ML estimates for materials that may not exist (not first-principles results).

ML-r²SCAN predicts that Sr5GdCuMg5O12 (P21/m) has an estimated energy band gap of 2.2 eV.

ML-r2SCAN+rVV10 with HSE06 band edges predicts that a TaB<sub>2</sub>(10-11) [P6/mmm]/SrO(100) [Fm-3m] Schottky contact (remark: this method failed a lab check) has an n-type barrier height of 1.6 eV.

ML-r2SCAN+rVV10 gives the (021) surface plane of Pb<sub>3</sub>Rh<sub>4</sub>Sr<sub>2</sub> (No. 64) a surface energy per unit area of 1.1 J/m^2.

ML-r2SCAN+rVV10 gives C<sub>15</sub>H<sub>13</sub>FTe<sub>2</sub>O (No. 5) an average electron effective mass of 4 m_e.